According to ML-r2SCAN+rVV10 with HSE06 band edges, a film of Pm (0001) on SrZrN₂ (10-14) (remark: this method failed a lab check; 4f levels left out) has an electron barrier height of -0.29 eV.

At the ML-r2SCAN level, a dilute Al solute in Sn [Fd-3m] shows a ΔH_sol (elemental solute reference) of 0.39 eV.

According to ML-r2SCAN, Ag4Mg4In3 [Immm] has a plasma frequency of 6.50 eV.

At the ML-r2SCAN level, Ca₉ScTa₃Bi₂PN₉ [Fm-3m, No. 225] shows an effective mass of electrons of 0.58 mₑ.

According to an ML model of a dielectric-dependent hybrid + spin-orbit coupling, CaZrO₃/Ba₀.₅Sr₀.₅Sn₀.₇₅Ge₀.₂₅O₃, pseudomorphic on SrSnO₃(001) (remark: this method failed a lab check) has a barrier height for electrons going from the first layer to the second layer of -3.02 eV.

At the ML-r2SCAN+rVV10 level, the Td-MoTe₂–ML SnS interface shows an energy per unit area to separate the interface into unrelaxed slabs of 0.33 J/m^2.

At the ML-r2SCAN level, the GdNbCuSbN₂O₄(0 1 1) surface [P-1, No. 2] shows a surface formation energy of 0.81 J/m^2.

At the ML-r2SCAN+rVV10 level, the HfN (001)/Ni (111) interface (remark: this method failed a lab check) shows a W_sep of 3.69 J/m^2.

According to an ML model of the study of adsorption in HSE06 (starting from r2SCAN's structures), the La₃TaV₂O₁₂(0 0 1) surface [C2/c, No. 15] has a HSE06 ΔE_ads(O) of 3.36 eV.

At the ML-r2SCAN level, AcMoN₃ [R3c, No. 161] shows a total (electronic + ionic) dielectric constant of 64.1.

According to ML-r2SCAN, a neutral vacant Sr site (VSr) in Sr₄YbMn₂O₆S₂ [P-4m2, No. 115] (Sr-rich conditions) has a ΔE_f of 4.84 eV.

At the ML-r2SCAN level, the (010) surface of Gd5O6(BO3) [Cmc21] shows a VBM depth below vacuum of 5.51 eV.